Approximate values from a learned model for materials that may not exist (not calculations)

Task: estimate the ML-r²SCAN result for a film of BeNb on amorphous HfSiO4 (remark: a learned potential made the glass; this method failed a lab check).
Answer: effective work function 4.00 eV

Q: What does ML-r²SCAN give for a film of largely disordered AlAg on amorphous Al2O3, interfacial oxygen 4.5 nm⁻² (remark: a learned potential made the glass; this method failed a lab check)?
A: The effective work function is 3.93 eV.

Q: What does ML-r²SCAN give for a film of largely disordered PtY on amorphous Al2O3, interfacial oxygen 4.5 nm⁻² (remark: a learned potential made the glass; this method failed a lab check)?
A: The effective work function is 3.55 eV.

Task: estimate the ML-r²SCAN result for a film of V on amorphous HfSiO4 (remark: a learned potential made the glass; this method failed a lab check).
Answer: effective work function 4.08 eV

Q: What does ML-r²SCAN give for crystalline Ta3AgTi4 on amorphous HfO2 with 4.5 O/nm² between them (remark: a learned potential made the glass; this method failed a lab check)?
A: The effective work function is 3.75 eV.

Task: estimate the ML-r²SCAN result for a film of Ca3La on amorphous ZrO2 (remark: a learned potential made the glass; this method failed a lab check).
Answer: effective work function 3.55 eV

Q: What does ML-r²SCAN give for a film of Y3Ni on amorphous Al2O3, interfacial oxygen 7 nm⁻² (remark: a learned potential made the glass; this method failed a lab check)?
A: The effective work function is 3.16 eV.

Task: estimate the ML-r²SCAN result for a film of SnTa on amorphous HfSiO4, interfacial oxygen 2 nm⁻² (remark: a learned potential made the glass; this method failed a lab check).
Answer: effective work function 4.82 eV

Q: What does ML-r²SCAN give for a film of crystalline Nb3Ir on amorphous ZrO2 (remark: a learned potential made the glass; this method failed a lab check)?
A: The effective work function is 3.83 eV.

Q: What does ML-r²SCAN give for a film of CaIr on amorphous SiO2 (remark: a learned potential made the glass; this method failed a lab check)?
A: The effective work function is 3.03 eV.

Task: estimate the ML-r²SCAN result for a film of Co3Ta on amorphous HfSiO4 (remark: a learned potential made the glass; this method failed a lab check).
Answer: effective work function 4.34 eV

Task: estimate the ML-r²SCAN result for a film of Co3Rh on amorphous Al2O3 (remark: a learned potential made the glass; this method failed a lab check).
Answer: effective work function 4.60 eV

Task: estimate the ML-r²SCAN result for Sn3W on amorphous HfSiO4 (remark: a learned potential made the glass; this method failed a lab check).
Answer: effective work function 4.48 eV

Q: What does ML-r²SCAN give for largely disordered Pt3Sr on amorphous ZrO2 (remark: a learned potential made the glass; this method failed a lab check)?
A: The effective work function is 4.21 eV.

Q: What does ML-r²SCAN give for a film of Cr3Ru on amorphous Al2O3 (remark: a learned potential made the glass; this method failed a lab check)?
A: The effective work function is 4.17 eV.

Task: estimate the ML-r²SCAN result for a film of Al3Zn on amorphous HfO2 (remark: a learned potential made the glass; this method failed a lab check).
Answer: effective work function 3.46 eV

Q: What does ML-r²SCAN give for a film of crystalline HfTaN2 on amorphous HfO2 (remark: a learned potential made the glass; this method failed a lab check)?
A: The effective work function is 4.23 eV.

Task: estimate the ML-r²SCAN result for a film of largely disordered Pt3Ag on amorphous Al2O3, interfacial oxygen 4.5 nm⁻² (remark: a learned potential made the glass; this method failed a lab check).
Answer: effective work function 6.24 eV

Q: What does ML-r²SCAN give for Al on amorphous SiO2 (remark: a learned potential made the glass; this method failed a lab check)?
A: The effective work function is 3.93 eV.

Task: estimate the ML-r²SCAN result for a film of crystalline NbTiN2 on amorphous Al2O3, interfacial oxygen 4.5 nm⁻² (remark: a learned potential made the glass; this method failed a lab check).
Answer: effective work function 5.30 eV

Task: estimate the ML-r²SCAN result for a film of CaGa on amorphous ZrO2 (remark: a learned potential made the glass; this method failed a lab check).
Answer: effective work function 3.54 eV

Q: What does ML-r²SCAN give for a film of Ir3Ta on amorphous SiO2 (remark: a learned potential made the glass; this method failed a lab check)?
A: The effective work function is 4.56 eV.

Q: What does ML-r²SCAN give for a film of Os3W on amorphous ZrO2 (remark: a learned potential made the glass; this method failed a lab check)?
A: The effective work function is 4.39 eV.

Q: What does ML-r²SCAN give for a film of crystalline Y3TcC4 on amorphous ZrO2 (remark: a learned potential made the glass; this method failed a lab check)?
A: The effective work function is 3.57 eV.